Estimates for ideal, clean interfaces

La(001)–V2C(110) interface by ML-estimated r²SCAN+rVV10 (remark: this method has passed no lab check, and failed one on pairs that react) -> interfacial work of separation 3 J m⁻²
TaSe3(001) on ZrCoBi(110) by ML-estimated r²SCAN+rVV10 (remark: this method failed a lab check: work of separation) -> interfacial work of separation 1.3 J m⁻²
body-centered cubic W(110) on HoRh(110) by ML-estimated r²SCAN+rVV10 -> interfacial work of separation 3.7 J m⁻²
I41/amd YVO4(100) on P42/mnm ZnF2(100) by ML-estimated r²SCAN+rVV10 -> interfacial work of separation 0.7 J m⁻²
Fm-3m Co2MnSi(111) on Immm Nb3B4(001) by ML-estimated r²SCAN+rVV10 -> interfacial work of separation 4.9 J m⁻²
PdCu3(111) on Fe(100) by ML-estimated r²SCAN+rVV10 -> interfacial work of separation 3.1 J m⁻²
PaAs(100) on Co2FeAl(110) by ML-estimated r²SCAN+rVV10 -> interfacial work of separation 3.3 J m⁻²
Zr5Si3(10-10) on MgAl2O4(110) by ML-estimated r²SCAN+rVV10 (remark: this method failed a lab check: work of separation) -> interfacial work of separation 2.1 J m⁻²